Estimated by a model fitted to DFT

monoclinic zirconium dioxide, C_O–Sn_Zr center / ML-HSE / complex binding energy (C_O[4+] + Sn_Zr[0] → (C_O–Sn_Zr)[4+], energy cost of separating the pair) 1.09 eV
cuprite copper(I) oxide, C_O–Mo_Cu center / estimated HSE (remark: shallow levels aren't counted) / charge-state transition level (0/-) referenced to the VBM 1.39 eV
β-gallium(III) oxide [C2/m, No. 12], Hf_Ga–Si_Ga center / ML-predicted HSE / complex binding energy (neutral defects, energy cost of separating the pair) -0.28 eV
InGaZnO4 [P2/m], Ca on Zn's site next to N on O's site, an ordered alloy / surrogate HSE (remark: shallow levels aren't counted) / charge-state transition level (5+/4+) referenced to the VBM 0.24 eV
2H-MoS2 [P63/mmc], N on S's site next to Si on Mo's site / surrogate HSE / complex binding energy (n-type limit, EF = Ec, energy cost of separating the pair) -0.83 eV
ZB indium(III) phosphide, Ga_P–C_i center / surrogate HSE / complex binding energy (neutral defects, energy cost of separating the pair) 1.62 eV
SnO2 [P42/mnm], As migration by the vacancy mechanism, rutile, on Sn's site, paired with a vacancy of Sn, charge -3 / ML-predicted r²SCAN / migration barrier 2.61 eV
cubic titanium monocarbide [Fm-3m, No. 225], diffusion of titanium-site sulfur via titanium vacancies, rock-salt / ML-estimated r²SCAN / migration barrier 4.67 eV
cubic yttria [Ia-3, No. 206], Ti_Y–N_i center / ML-estimated HSE / complex binding energy (Ti_Y[0] + N_i[3-] → (Ti_Y–N_i)[3-], energy cost of separating the pair) 0.8 eV
bixbyite In2O3 [Ia-3], F on O's site next to interstitial Ni / ML-estimated HSE / complex binding energy (Fermi level at the host's own trapped hole's level, energy cost of separating the pair) -0.8 eV
trigonal germania [P3_121, No. 152], nitrogen diffusing interstitially, α-quartz, net charge 0 / ML-predicted r²SCAN / migration barrier 1.35 eV
4H-silicon carbide [P6_3mc, No. 186], S_C–Fe_i center / estimated HSE / complex binding energy (neutral defects, energy cost of separating the pair) 0.57 eV
zinc-blende gallium(III) arsenide, F_As–La_Ga center / estimated HSE (remark: shallow levels aren't counted) / charge-state transition level (0/2-) under the CBM 0.09 eV
cubic calcium fluoride [Fm-3m, No. 225], Al_Ca–C_i center / surrogate HSE / complex binding energy (Al_Ca[+] + C_i[-] → (Al_Ca–C_i)[0], energy cost of separating the pair) 1.83 eV
anatase (titania), Cl_O–Te_O center / ML-HSE / complex binding energy (Cl_O[+] + Te_O[4+] → (Cl_O–Te_O)[5+], energy cost of separating the pair) 0.02 eV
orthorhombic hafnia [Pca2_1, No. 29], Ta_Hf–W_Hf center / surrogate HSE (remark: shallow levels aren't counted) / charge-state transition level (3+/2+) referenced to the VBM 2.92 eV